Machine-learning estimates, not calculations

compound; functional; remark; work of separation W_sep [J m-2]
film of Fm3̄m Th(100) on Pbcm PbO(100); estimated r2SCAN+rVV10; this method failed a lab check: work of separation; 0.91
Cmcm HfGe2(010) on Pmc21 AlGaN2(100) [wurtzite (11-20)]; estimated r2SCAN+rVV10; this method failed a lab check: work of separation; 2.86
film of Pm3̄m CoAl(110) on Pnma La₂TiO₅(001); estimated r2SCAN+rVV10; this method failed a lab check: work of separation; 1.63
Fm-3m Ag(110) on Pna21 LiB3O5(100); estimated r2SCAN+rVV10; this method failed a lab check: work of separation; 0.65
R-3m Sb(01-15) on I4/mcm Ta2Ni(110); estimated r2SCAN+rVV10; -; 3.16
film of I4̄2d CuAlS₂(110) on Pbcn MgTe₂O₅(001); estimated r2SCAN+rVV10; -; 0.86
Pbca ZnSb(010) on P4/nmm PrOI(001); estimated r2SCAN+rVV10; -; 0.18
film of Im3̄m Mo(110) on P6₃/m Nb₃Te₄(101̄0); estimated r2SCAN+rVV10; -; 2.14